Estimates, from a fitted model

Columns: ML-estimated thermal conductivity [W/(m K)]; ML-estimated nanoindentation hardness [GPa]; ML-estimated shear modulus μ [gigapascals]; ML-estimated Debye temperature [K]
Sr₆Gd₂Hf₄O₁₇ (strontium gadolinium hafnium oxide): 2.4, 7.7, 79, 434
YbNdTe₃ (ytterbium neodymium telluride): 0.9, 1.8, 22.6, 173
Tl9CoO6: 0.9, 1.3, 11.4, 128
ZnPbO₃ (zinc lead oxide): 4.0, 5.2, 44.0, 313
Ba3Ho4Sn3Si4O23: 1.8, 6.8, 55, 426
CoSbPd: 18, 3.2, 44.6, 275
Ti₁.₀₁₈₈Al₁.₉₁₇₅Ru₀.₀₃₉₁Ge₀.₀₂₄₉ (titanium aluminum ruthenium germanide): 26, 4.6, 79, 585
CaBiO₂ (calcium bismuth oxide): 30, 3.7, 32.9, 264